Surrogate-model predictions

1. sinoite (disilicon dinitride oxide), complex formed by Be replacing Si and an interstitial Cr atom (Be(Si)–Cr(i)): surrogate HSE E_bind ((Be(Si)–Cr(i))′′ formed from Be(Si)′′ + Cr(i)^×, positive means attraction) 0.58 eV
2. argutite (germanium dioxide), complex formed by Be replacing Ge and Si replacing Ge (Be(Ge)–Si(Ge)): ML-HSE E_bind (E_F = E_v + E_g/2, positive means attraction) 0.09 eV
3. wurtzite beryllium oxide (P63mc, no. 186), complex formed by P replacing Be and a Be vacancy (P(Be)–V(Be)): estimated HSE E_bind ((P(Be)–V(Be))′ formed from P(Be)^• + V(Be)′′, positive means attraction) 1.57 eV
4. beta-silicon nitride, complex formed by Li replacing Si and an interstitial Li atom (Li(Si)–Li(i)): ML-predicted HSE E_bind ((Li(Si)–Li(i))′′ formed from Li(Si)′′′ + Li(i)^•, positive means attraction) 3.07 eV